# Predictions of a model fitted to DFT for materials that may not exist (not first-principles results)

When the (0 0 1) NbHfSi surface [Pnma] is calculated with ML-RPBE, the RPBE adsorption energy of N is -2.32 eV. We ran an ML model of the study of adsorption in HSE06 (starting from r²SCAN's structures) on the (1 0 0) Hf2SrBaO6 surface [Imm2] and found that its S adsorption energy (HSE06) is 0.08 eV. When the (1 1 0) ZrSc4N5 surface [I4/mmm] is calculated with ML-RPBE, the RPBE adsorption energy of O is 0.10 eV. When the (0001) CuNi2Mn3 surface [P-3m1] is calculated with ML-BEEF-vdW, on RPBE's structures, the ΔE_CO* (BEEF-vdW) is -1.29 eV. When the (0 0 1) Cu5Mg8Y5 surface [Pmma] is calculated with an ML model of the study of adsorption in HSE06 (starting from r²SCAN's structures), the adsorption energy E_ads of CH3 calculated with the HSE06 hybrid functional is 0.05 eV. When the (10-11) surface of Ti2Ga2N [P-6m2] is calculated with ML-RPBE, the RPBE adsorption energy of N is -1.04 eV. We ran ML-RPBE on the (10-1) surface of Ti5VPt6 [C2/m] and found that its RPBE adsorption energy of H is -0.53 eV. When the (2 0 -1) Bi11CoPd6 surface [Cm] is calculated with ML-RPBE, the ΔE_OOH* (RPBE) is 3.76 eV. When the (0 0 1) ordered Hf0.5Zr0.5O2 surface [C2/m] is calculated with an ML model of the study of adsorption in HSE06 (starting from r²SCAN's structures), the Cl adsorption energy (HSE06) is 1.39 eV. When the (1 0 0) RhTl3O6 surface [P21/m] is calculated with an ML model of the study of adsorption in HSE06+D4 (starting from r²SCAN's structures), the NH3 adsorption energy (HSE06+D4) is -1.22 eV. We ran ML-RPBE on the (0 1 0) Ge2AsTe4 surface [C2/m] and found that its RPBE adsorption energy of S is 0.44 eV. When the (5 1 -1) InAl4La6P11 surface [C2/c] is calculated with an ML model of the study of adsorption in HSE06+D4 (starting from r²SCAN's structures), the S adsorption energy (HSE06+D4) is -1.38 eV. When the (0 1 1) RuZr2Sc surface [Pnma] is calculated with an ML model of the study of adsorption in HSE06 (starting from r²SCAN's structures), the adsorption energy E_ads of OH calculated with the HSE06 hybrid functional is -2.55 eV. When the (1 0 2) Au9InMg21Rb2 surface [Pmma] is calculated with an ML model of the study of adsorption in HSE06+D4 (starting from r²SCAN+rVV10's structures), the COOH adsorption energy (HSE06+D4) is -1.70 eV. When the (111) surface of ZrMn3Zn3Ge [Pm-3m] is calculated with ML-RPBE, the RPBE adsorption energy of H is -0.56 eV. We ran ML-r²SCAN on the (1 0 0) CoSc3 surface [P4/mmm] and found that its r2SCAN-calculated oxygen adsorption energy ΔE_O is -3.82 eV. When the (1 1 0) Sr3FeNi3Ge4Sb2Rh2 surface [Pmn21] is calculated with ML-RPBE, the RPBE adsorption energy of H is -0.33 eV. We ran ML-RPBE on the (10-14) Cr2CN surface [R-3m] and found that its ΔE_OH* (RPBE) is -0.07 eV. We ran an ML model of the study of adsorption in HSE06 (starting from r²SCAN's structures) on the (0001) Al2Ni4Ge5 surface [R-3m] and found that its S adsorption energy (HSE06) is -0.01 eV. When the (0001) Al8Y3La surface [R3m] is calculated with ML-RPBE, the ΔE_OH* (RPBE) is -1.56 eV. When the (10-11) F3Zr4MoN8 surface [R-3m] is calculated with ML-RPBE, the ΔE_CO* (RPBE) is -0.81 eV. We ran an ML model of the study of adsorption in HSE06+D4 (starting from r²SCAN+rVV10's structures) on the (010) surface of ZnCd2S3 [Imm2] and found that its S adsorption energy (HSE06+D4) is 0.91 eV. We ran ML-r²SCAN on the (114) surface of SrPd5Cu2 [I4/mmm] and found that its r2SCAN-calculated hydrogen adsorption energy ΔE_H is -0.78 eV. When the (10-10) surface of Hf6NiSn2 [P-62m] is calculated with ML-r²SCAN, the r2SCAN-calculated nitrogen adsorption energy ΔE_N is -3.33 eV. We ran ML-RPBE on the (2 0 1) PtPbAs surface [P213] and found that its ΔE_OOH* (RPBE) is 3.58 eV. We ran ML-r²SCAN on the (1 1 1) MoCd3Zn3Nb2 surface [F-43m] and found that its r2SCAN-calculated oxygen adsorption energy ΔE_O is -1.73 eV. When the (0001) surface of Nb [P63/mmc] is calculated with an ML model of the study of adsorption in HSE06 (starting from r²SCAN's structures), the adsorption energy E_ads of OH calculated with the HSE06 hybrid functional is -1.90 eV. We ran ML-r²SCAN on the (10-14) surface of MoNiGa2 [P63/mmc] and found that its r2SCAN-calculated hydrogen adsorption energy ΔE_H is -0.68 eV. We ran ML-RPBE on the (1 1 1) La2GeSn4 surface [Amm2] and found that its ΔE_CH3* (RPBE) is 0.67 eV. We ran ML-RPBE on the (2 1 0) iron monoboride surface [Pnma] and found that its ΔE_OH* (RPBE) is -0.22 eV. We ran ML-RPBE on the (2 0 -1) Au7Zn3ZrY9 surface [C2/c] and found that its RPBE adsorption energy of H is -0.66 eV. We ran ML-RPBE on the (010) surface of CaRu2SiC [Cmcm] and found that its RPBE adsorption energy of N is -0.40 eV.